Calculated results with some random noise added

Task: estimate the approximate HSE06 result for the Ge_Si-Zn_Si complex in diamond cubic Si.
Answer: ε(+1/0) referenced to the valence band edge -0.42 eV

Task: estimate the approximate HSE06 result for a complex of substitutional Be on the Al sublattice and a V_Al vacancy in w-AlN (remark: Be_Al–v_Al(+2) can rearrange into a lower defect; the host may rearrange around Be_Al–v_Al(+2); Be_Al–v_Al(+1) can rearrange into a lower defect; the host may rearrange around Be_Al–v_Al(+1); Be_Al–v_Al can rearrange into a lower defect).
Answer: transition level above valence band (+2/+1) 1.4 eV